Approximate values: calculated results with some random noise added.

For reference, the approximate r2SCAN segregation energy E_seg from the AlAs interior for Ge in place of Al or Ga at the interface of AlAs on GaAs(001) (1.56×10¹⁴ per cm²) is 0.0 eV.
Approximate HSE06 predicts the segregation energy E_seg from the Si0.5Ge0.5 interior for interstitial lithium at the interface of Si0.5Ge0.5 grown on (001)-oriented silicon (1.69×10¹⁴ cm⁻²) (remark: the alloy is an ordered stand-in) to be about 0.02 eV.
Approximate r2SCAN solute segregation energy ΔE_seg referenced to a bulk-like site in Ge for interstitial lithium at the interface of germanium grown on (001)-oriented Si0.25Ge0.75 (1.59×10¹⁴ cm⁻²) (remark: the alloy is an ordered stand-in): about 0.00 eV.
For Mg replacing Al or Ga at the interface of AlAs grown on GaAs(001) (1.56×10¹⁴ cm⁻²), approximate HSE06 gives the segregation energy E_seg from the GaAs interior as 0.06 eV.
The approximate HSE06 number for the segregation energy E_seg from the Si0.5Ge0.5 interior of S replacing Ge or Si at the interface between Si0.5Ge0.5 and the Si(001) substrate (1.69×10¹⁴ cm⁻²) (remark: the alloy is an ordered stand-in) is -0.04 eV.
The approximate r2SCAN segregation energy E_seg from the Al0.25Ga0.75N interior for Cd replacing Al or Ga at the interface of Al0.25Ga0.75N grown on GaN(0001) (2.85×10¹⁴ cm⁻²) is 0.0 eV.
